crystal, symmetry, theory, longitudinal speed of sound [km/s]
Sc₄Cu₂AgPt, No. 166, ML-r²SCAN, 4.7
CuCdZrS4, Imma, ML-r²SCAN, 4.8
MoLaS₅, No. 11, ML-r2SCAN+rVV10, 4.0
CH6LiN5O5, P21/c, ML-r2SCAN+rVV10, 4.7
La2Ni3RhSi4, P-4m2, ML-r²SCAN, 5.8
Rh2As3, P63/mmc, ML-r²SCAN, 4.8
YbAg₂, No. 74, ML-r²SCAN, 3.1
Co₂Si₈PdAu, No. 12, ML-r²SCAN, 6.2
Zr2PtAs, P63/mmc, ML-r²SCAN, 4.8
ScAg, No. 221, ML-r²SCAN, 4.6
TaPd₂Ir₂, No. 12, ML-r²SCAN, 4.9
CaIn₂F₆, No. 15, ML-r²SCAN, 4.4
Pt4Te7, P3m1, ML-r2SCAN+rVV10, 3.0
Ba3Fe2Cr2As4, P-3m1, ML-r²SCAN, 4.1
Mg₂Zr₆AsO₆, No. 194, ML-r²SCAN, 6.9
Ca₆La₁₂Co₅P₆Se₃, No. 191, ML-r2SCAN+rVV10, 4.4
Sc₂Rh₄Pt₂C, No. 139, ML-r²SCAN, 5.5
Zr4B2BiSb, P-6m2, ML-r²SCAN, 5.1
cuspidine-type Pr₄Ga₂O₉, -, ML-r²SCAN, 5.6
Sr₄Au₃Sn, No. 25, ML-r²SCAN, 2.9
BaSrP2O7, P21/c, ML-r2SCAN+U, 4.8
Ca₄MgCo₃Si₈O₂₄, No. 1, ML-r2SCAN+U, 7.5
TiCoRhPt, No. 47, ML-r²SCAN, 5.5
TmPd₅As, No. 123, ML-r²SCAN, 4.5
BiGaS₃, No. 62, ML-r2SCAN+rVV10, 3.4
LiSrVF₆, No. 2, ML-r2SCAN+U, 5.1
Er₆Co₆Cu₃NiGe₄, No. 38, ML-r²SCAN, 4.4
BaPd₃Cu₂, No. 194, ML-r²SCAN, 4.0
HoPtIn, No. 189, ML-r²SCAN, 3.6
TbZrNi₃S₈, No. 146, ML-r²SCAN, 5.1
KTi₄Mo₂N₇, No. 164, ML-r²SCAN, 8.3
Cu₃SiP₇, No. 51, ML-r²SCAN, 6.8